Estimates, from a fitted model

# ML-estimated average atomic volume [Å³]; ML-estimated volume modulus [GPa]
monoclinic Ce4B1.8Al0.2N5 (C2/m) 13.9 152
SrZnSi 24 54
Ca2LiCd2P3 21 57
ZnCu3IO6F 13.3 64
Ti0.994Zr0.006SiS4 21 31.4
triclinic TiH5C7Br5O (P-1) 17.3 10.0
Li2Zr12O25 11.8 169
Na2PdI2Br4 32 15.3